Surrogate-model predictions

[surrogate HSE06 hybrid DFT] cubic BAs in F-43m, C on As's site next to Lu on B's site (remark: shallow levels aren't counted): (0/−) acceptor level below the conduction band = 1.61 eV
[ML-estimated HSE06 hybrid DFT] α-quartz SiO2, Se–N defect pair (Se_O–N_O) (remark: shallow levels aren't counted): (0/−) acceptor level below the conduction band = 3.86 eV
[surrogate HSE06 hybrid DFT] monoclinic ZrO2 in P21/c, No. 14, Zr–Cu defect pair (Zr_i–Cu_i) (remark: shallow levels aren't counted): (0/−) acceptor level below the conduction band = 0.52 eV
[surrogate HSE06 hybrid DFT] Si, S–Mg defect pair (S_Si–Mg_Si) (remark: shallow levels aren't counted): (+/0) donor level below the conduction band = 1.07 eV
[estimated HSE06 hybrid DFT] beta-Ga2O3 in C2/m, C on O's site next to interstitial O (remark: shallow levels aren't counted): (4+/2+) transition level below the conduction band = 2.38 eV
[ML-predicted HSE06 hybrid DFT] sinoite (Si2N2O), Cl–Mo defect pair (Cl_i–Mo_Si) (remark: shallow levels aren't counted): (3+/2+) triple donor level below the conduction band = 6.19 eV
[ML-estimated HSE06 hybrid DFT] rutile TiO2 in P42/mnm, No. 136, Cu–Hf defect pair (Cu_i–Hf_Ti) (remark: shallow levels aren't counted): (2+/+) double donor level below the conduction band = 1.67 eV
[ML-predicted HSE06 hybrid DFT] 2H-WSe2, I–Ca defect pair (I_Se–Ca_W) (remark: shallow levels aren't counted): (−/2−) double acceptor level below the conduction band = 0.67 eV
[ML-HSE06 hybrid DFT] ceria (CeO2), Te–Lu defect pair (Te_O–Lu_Ce) (remark: shallow levels aren't counted): (3+/+) transition level below the conduction band = 2.32 eV
[ML-estimated HSE06 hybrid DFT] rhombohedral LaAlO3 in R-3c, B on La's site next to Ca on La's site (remark: shallow levels aren't counted): (0/−) acceptor level below the conduction band = 4.67 eV
[ML-estimated HSE06 hybrid DFT] h-BN in P63/mmc, No. 194, Co–B defect pair (Co_i–B_N) (remark: shallow levels aren't counted): (0/−) acceptor level below the conduction band = 1.46 eV
[ML-estimated HSE06 hybrid DFT] β-Si3N4, Nb–Al defect pair (Nb_Si–Al_Si) (remark: shallow levels aren't counted): (+/0) donor level below the conduction band = 5.75 eV
[ML-predicted HSE06 hybrid DFT] wurtzite GaN in P63mc, Cu on Ga's site next to P on N's site (remark: shallow levels aren't counted): (0/−) acceptor level below the conduction band = 1.97 eV
[ML-predicted HSE06 hybrid DFT] theta-Al2O3, Mg–Lu defect pair (Mg_Al–Lu_Al) (remark: shallow levels aren't counted): (0/−) acceptor level below the conduction band = 5.69 eV
[ML-HSE06 hybrid DFT] InGaZnO4 in P2/m, No. 10, Cr–Ta defect pair (Cr_i–Ta_Ga), alloy in an ordered configuration (remark: shallow levels aren't counted): (4+/3+) transition level below the conduction band = 1.58 eV